Output of a DFT surrogate for possibly hypothetical materials (not calculations).

compound & symmetry & method & hole mass [m_e] \\
\hline
Tl3In(AsO4)2 & C2/m & ML-r2SCAN & 1.89 \\
MnPoTaO6 & P42nm & ML-r2SCAN+U & 3.19 \\
C12H10Cl2N2 & P-1 & ML-r2SCAN+rVV10 & 5.5 \\
C2H4LiO5P & P21/c & ML-r2SCAN+rVV10 & 14.3 \\
TlSn2Br5 & Pna21 & ML-r2SCAN+rVV10 & 1.57 \\
LiNpWO6 & Imma & ML-r2SCAN & 7.2 \\
Fr4HF3 & Pm-3m & ML-r2SCAN+rVV10 & 0.96 \\
Rb5Np2RuOF17 & P4/nmm & ML-r2SCAN & 43 \\
Ca3SnH2 & Cmcm & ML-r2SCAN+rVV10 & 0.52 \\
As4O6S4 & I-4c2 & ML-r2SCAN+rVV10 & 2.54 \\
Pb4Ti3TeO13 & R3m & ML-r2SCAN & 1.92 \\
LiH4F5 & I41/a & ML-r2SCAN & 15.1 \\
C8H16N6O6Se2 & P1 & ML-r2SCAN+rVV10 & 6.1 \\
Ac5Ir2O12 & C2/m & ML-r2SCAN & 6.8 \\
Ga2TiO4 & P2/m & ML-r2SCAN & 1.18 \\
In3GaO6 & Pmmn & ML-r2SCAN & 3.5 \\